1. Ag$_3$VTe$_3$S (R3m, #160), S$_\text{i}$ center: ML-r2SCAN+rVV10 with HSE06 band edges (remark: further charges may be stable) transition level above valence band (0/-1) 0.70 eV
2. Ca$_2$NbO$_4$ (Pbam, #55): ML-r2SCAN electronic permittivity 4.36
3. melt-quenched amorphous Ga–As (67 at.% Ga and 33 at.% As): an ML model of a learned potential density 4.80 g/cm³
4. amorphous B52La38Zr10 oxide: ML-r2SCAN (remark: a learned potential made the glass) static dielectric constant 14.2
5. monolayer InSe contacted by ZrN (100): ML-r2SCAN+rVV10 with HSE06 band edges (remark: this method failed a lab check) electron barrier 0.26 eV
6. Ta$_7$Nb$_3$In$_2$N$_{11}$ (P$\bar{1}$, #2): ML-LDA bulk modulus 242 GPa
7. Mn2V6Zn3Ag4F18 (P2): ML-HSE06 electronic permittivity 3.54
8. junction between β-(In$_{0.125}$Ga$_{0.875}$)$_2$O$_3$ and β-Al$_{1.25}$In$_{0.5}$Ga$_{0.25}$O$_3$ (substrate: β-Al$_{0.25}$In$_{0.25}$Ga$_{1.5}$O$_3$(010)): an ML model of a dielectric-dependent hybrid with spin–orbit coupling (remark: this method failed a lab check) electron barrier from the first layer into the second 0.64 eV
9. amorphous Si68Ca21Fe11 oxynitride with 40% N: ML-r2SCAN+rVV10 (remark: a learned potential made the glass) density 3.00 g/cm³
10. glassy Ge–Sb–Te (36 at.% Ge, 16 at.% Sb and 48 at.% Te): ML-r2SCAN+D3 (remark: a learned potential made the glass) estimated gap without tail states 0.94 eV
11. SrPd$_2$Te (Fm$\bar{3}$m, #225): ML-PBEsol shear modulus 16.6 GPa
12. SrTi$_4$O$_8$ (P$\bar{1}$, #2): ML-r2SCAN+U and HSE06 electronic permittivity 4.20
13. Mg$_2$RhPt (Cmcm, #63), (001) facet: ML-r2SCAN surface energy 1.54 J/m²
14. SnCuO$_2$ (P2$_1$/m, #11), V$_\text{Cu}$ center: ML-HSE06 (remark: further charges may be stable) transition level above valence band (0/-1) 0.17 eV
15. glassy Ga–Si–Se (9 at.% Ga, 25 at.% Si and 66 at.% Se): ML-r2SCAN+D3 (remark: a learned potential made the glass) formation energy -0.41 eV/atom
16. LiNbCoGa (F$\bar{4}$3m, #216): ML-r2SCAN energy of formation -0.29 eV per atom
17. GaGe$_2$As (Pmn2$_1$, #31): ML-r2SCAN+rVV10 shear modulus 50 GPa
18. TlBiCo$_2$Cl$_8$ (R$\bar{3}$, #148): ML-r2SCAN+U energy of formation -1.04 eV per atom
19. Lu$_2$Sc$_2$Ni$_2$SnO$_{10}$ (P1, #1), at 300 K: ML-r2SCAN+U isotopically pure lattice thermal conductivity 6.7 W/(m K)
20. ScMgRhGe (F$\bar{4}$3m, #216): ML-r2SCAN plasma frequency 3.76 eV
21. I4/mmm Ba4Sb2O(001) on C2/c SrGeO3(100): ML-r2SCAN+rVV10 (remark: this method failed a lab check) work of separation 0.80 J/m²
22. junction between AlGaAs (18.75% Al) and ZnS (substrate: Ge(110)): ML-HSE06 with spin–orbit coupling (remark: this method failed a lab check) electron barrier from the first layer into the second -0.16 eV
23. monolayer ZrS$_2$ contacted by Cu (110): ML-r2SCAN+rVV10 with HSE06 band edges (remark: this method failed a lab check) electron barrier 0.35 eV
24. TiO$_2$ (110) (brookite structure)/Hf (0001) interface: ML-r2SCAN+rVV10 with HSE06 band edges electron barrier 0.21 eV